These calculated values have been blurred a little, so none is exact

wurtzite AlN (P63mc), nearest-neighbor pair of yttrium replacing an aluminum atom and substitutional germanium on the aluminum sublattice | approximate HSE06 (remark: the host may rearrange around Ge_Al–Y_Al(-1); the host may rearrange around Ge_Al–Y_Al(-2); some electrons of Ge_Al–Y_Al(-2) may be the host's own; a lower state of Ge_Al–Y_Al(-2) may be missing) | -1/-2 thermodynamic level (from VBM) 5.2 eV
monoclinic HfO2, W substituting for Hf paired with a V_Hf vacancy | approximate HSE06 (remark: W_Hf–v_Hf(+2) can rearrange into a lower defect; the host may rearrange around W_Hf–v_Hf(+2); a lower state of W_Hf–v_Hf(+2) may be missing; the host may rearrange around W_Hf–v_Hf(+1); W_Hf–v_Hf can rearrange into a lower defect) | +2/+1 ionization level above the VBM 0.93 eV
4H-SiC, substitutional B on the C sublattice paired with interstitial F | approximate HSE06 (remark: B_C–F_i(+4) may not be converged) | +4/+2 level relative to the VBM 0.61 eV
diamond cubic Si (Fd-3m), complex of a Te_Si substitution and a V_Si vacancy | approximate HSE06 | +1/0 level, VBM-referenced 0.42 eV